Machine-learning estimates, not calculations

{"formula": "monoclinic HfO2", "case": "oxygen vacancy paired with interstitial manganese", "xc": "ML-estimated HSE06", "remark": "shallow levels aren't counted", "depth of the 0/-1 level below the CBM [eV]": 1.06}